These calculated values have been blurred a little, so none is exact

Task: estimate the approximate DFT-HSE06 result for a Sn–S defect pair (Sn_Hf–S_O) in monoclinic HfO₂ (remark: a level of S_O–Sn_Hf may be missing).
Answer: transition level ε(2+/0) measured from the VBM 1.61 eV